Estimates, from a fitted model

# ML-estimated modulus of compression [GPa]; ML-estimated thermal expansion coefficient α [10⁻⁶ K⁻¹]; ML-estimated Debye temperature θ_D [K]; ML-estimated shear modulus [GPa]; ML-estimated volume per atom V₀ [Å³]
Cd8Ce2Rh: 67 17.2 190 28.0 23.0
BaCoO4Sn: 110 11.2 361 48.6 14.30
AlSeZr: 90 10.1 350 54 19.73
Co0.0486Mn2.3814Fe0.47Ca0.12Al1.98Si3O12: 180 5.9 722 96 9.84
F7Mg2NaSr: 71 18.0 457 35.9 12.51
SrAg3.76Si0.24: 61 20.2 196 21.9 21.8
Cd2SnTe5: 25 11.7 157 12.7 33.2
Ir0.52Ru0.48: 330 6.3 460 206 13.77
BiS3: 29 14.9 196 18.3 23.8
F7LiNiZn2: 90 15.3 433 38.6 10.93
MnS3Sr: 53 15.4 302 28.0 21.5
CaF3Na: 57 24.6 465 31.9 13.81
IrOSi: 240 5.9 447 118 12.52
BiGe2LiO6: 69 9.8 353 36.7 13.00
B4Bi: 130 6.2 490 102 11.77
Ba2MnSe2Te2: 36 15.8 174 17.6 31.5